formula, space group, method, average electron effective mass [mₑ]
AgC4NH3I, P-1, "ML-r2SCAN, without spin-orbit coupling, over all directions", 3.8
Lu2Mn2S2IO12, C2/m, ML-r2SCAN+U, 3.6
monoclinic AgAsO₃, No. 12, ML-DFT (r2SCAN), 0.30
rhombohedral Ca₂Ge₂O₆(O₂), No. 146, ML-DFT (r2SCAN), 0.95
trigonal MgHg₂Te₂S, No. 150, ML-r2SCAN+rVV10, 0.160
triclinic K₂SrPa₃SnS₁₀, No. 2, ML-r2SCAN+rVV10, 12.5
tetragonal SrSeO₄, No. 88, ML-DFT (r2SCAN), 0.56
cubic Cs₂ThI₆, No. 225, ML-r2SCAN+rVV10, 3.6